Surrogate-model predictions for possibly hypothetical materials (not simulated directly)

[ML-r2SCAN with HSE06 band edges] interface between Hf₅Si₃ and H-terminated diamond(100) (remark: this method failed a lab check): n-type Schottky barrier = 4.8 eV
[ML-r2SCAN with HSE06 band edges] interface between ScIr and ZnO(101̄0) (remark: this method failed a lab check): n-type Schottky barrier = -0.2 eV
[ML-r2SCAN with HSE06 band edges] interface between Ti₂Pd₃ and GaN(0001) (remark: this method failed a lab check): n-type Schottky barrier = 0.6 eV
[ML-r2SCAN with HSE06 band edges] interface between LaNi₃ and N-terminated diamond(100) (remark: this method failed a lab check): n-type Schottky barrier = 3.4 eV
[ML-r2SCAN with HSE06 band edges] interface between V₃Pt and InAlP₂(001) (remark: this method failed a lab check): n-type Schottky barrier = 1.1 eV
[ML-r2SCAN with HSE06 band edges] interface between ScNiGa₂ and AlAs(110) (remark: this method failed a lab check): n-type Schottky barrier = 0.7 eV
[ML-r2SCAN with HSE06 band edges] interface between Nb₂Se and InGaP₂(001) (remark: this method failed a lab check): n-type Schottky barrier = 0.8 eV
[ML-r2SCAN with HSE06 band edges] ZrPd3 on Si(110), with segregated Bi (remark: this method failed a lab check): n-type Schottky barrier = 0.5 eV
[ML-r2SCAN with HSE06 band edges] interface between TiAl₂ and BAs(001) (remark: this method failed a lab check): n-type Schottky barrier = 1.0 eV
[ML-r2SCAN with HSE06 band edges] interface between NiAl and 6H-SiC(0001̄) (remark: this method failed a lab check): n-type Schottky barrier = 1.3 eV
[ML-r2SCAN with HSE06 band edges] interface between IrSn₂ and Ga₂AsSb(110) (remark: this method failed a lab check): n-type Schottky barrier = 0.2 eV
[ML-r2SCAN with HSE06 band edges] interface between ScNi and β-Ga₂O₃(100) (remark: this method failed a lab check): n-type Schottky barrier = 0.0 eV